Compound & Symmetry & Functional & Surface energy [J/m^2] \\
\hline
Cu2HfO4 (101) surface & Imma & ML-DFT (r2SCAN) & 1.04 \\
Sr2CaTe3 (121) surface & Immm & ML-DFT (r2SCAN) & 0.36 \\
α-BeSO4 (102) surface & - & ML-r2SCAN+rVV10 & 0.66 \\
Cu2CdSiTe4 (101) surface & I-42m & ML-DFT (r2SCAN) & 0.40 \\